ML estimates for materials that may not exist

Q: What does ML-r²SCAN+rVV10 with HSE06 band edges give for P6/mmm LaCu2(0001) on P63mc AlN(11-20) (remark: this method failed a lab check)?
A: The electron Schottky barrier is 2.8 eV.

Task: estimate the ML-r2SCAN meta-GGA result for Zn$_{3}$Ag$_{2}$La (Cmcm, no. 63).
Answer: ρ(300 K) 44 μΩ-cm

Q: What does ML-r2SCAN meta-GGA give for ZnAgMo$_{4}$C$_{2}$ (P$\bar{6}$m2, no. 187)?
A: The unscreened plasma frequency is 4.3 eV.

Q: What does ML-HSE06 + spin-orbit coupling give for the Ge/ZnSe$_{1-x}$Te$_{x}$ (x = 0.25) heterojunction, pseudomorphic on InP(110) (remark: this method failed a lab check)?
A: The conduction band lineup (second layer measured from the first layer) is 0.5 eV.

Q: What does ML-HSE06 + spin-orbit coupling give for the Al$_{x}$Ga$_{1-x}$As (x = 0.9375)/In$_{x}$Al$_{1-x}$P (x = 0.5) heterojunction, pseudomorphic on GaAs(110) (remark: this method failed a lab check)?
A: The conduction band lineup (second layer measured from the first layer) is 0.0 eV.

Q: What does ML-r²SCAN+rVV10 give for a (130) slab of SrTlCl$_{3}$ (Cmcm, no. 63)?
A: The VBM depth below vacuum is 6.2 eV.

Task: estimate the ML-r²SCAN+U and HSE06 result for FrHf2MnV4AsO14 (Pnma).
Answer: total (electronic + ionic) dielectric constant 10

Task: estimate the ML-r²SCAN+U result for GaCr$_{2}$AlO$_{6}$ (P$\bar{1}$, no. 2) (remark: without LO-TO splitting).
Answer: highest Γ-point phonon frequency 748 cm⁻¹